Estimated by a model fitted to DFT

Q: What does ML-predicted r2SCAN+rVV10 give for MnO2 (100) (P4_2/mnm) on DyNiSb (100) (F-43m)?
A: The work of separation is 2.56 J m⁻².

Q: What does ML-predicted r2SCAN+rVV10 give for HfSe3 (001) (P2_1/m) on ZnTe (110) (F-43m)?
A: The work of separation is 0.21 J m⁻².

Q: What does ML-predicted r2SCAN+rVV10 give for SrPd5 (10-10) (P6/mmm) on Tl (10-11) (P6_3/mmc)?
A: The work of separation is 2.68 J m⁻².

Task: estimate the ML-predicted r2SCAN+rVV10 result for TiN (100) (Fm-3m) on Hf2Te (100) (C2/m).
Answer: work of separation 1.64 J m⁻²

Q: What does ML-predicted r2SCAN+rVV10 give for Ni(111) on Zr-ended CaZrO3(010) (orthorhombic perovskite structure) (remark: this method failed a lab check: a work of adhesion's change between two substrates)?
A: The work of separation is 1.62 J m⁻².

Task: estimate the ML-predicted r2SCAN+rVV10 result for WS2 (0001) (P6_3/mmc) on RbLuSe2 (11-20) (R-3m).
Answer: work of separation 0.29 J m⁻²

Task: estimate the ML-predicted r2SCAN+rVV10 result for ZnSiAs2 (110) (I-42d) on NiF2 (100) (P4_2/mnm).
Answer: work of separation 0.33 J m⁻²

Task: estimate the ML-predicted r2SCAN+rVV10 result for Al (111) (Fm-3m) on LaSF (001) (P4/nmm) (remark: this method failed a lab check: work of separation).
Answer: work of separation 0.73 J m⁻²

Task: estimate the ML-predicted r2SCAN+rVV10 result for Cu (100) (Fm-3m) on BaBr2 (101) (Pnma) (remark: this method failed a lab check: work of separation).
Answer: work of separation 0.46 J m⁻²

Q: What does ML-predicted r2SCAN+rVV10 give for Nb3Se4 (10-10) (P6_3/m) on TiSi2 (010) (Cmcm)?
A: The work of separation is 1.76 J m⁻².

Q: What does ML-predicted r2SCAN+rVV10 give for Ru5Si3 (010) (Pbam) on TmIn3 (100) (Pm-3m)?
A: The work of separation is 3.07 J m⁻².

Task: estimate the ML-predicted r2SCAN+rVV10 result for VB2 (10-11) (P6/mmm) on AgCu2PS4 (010) (Pmn2_1) (remark: this method failed a lab check: work of separation).
Answer: work of separation 1.26 J m⁻²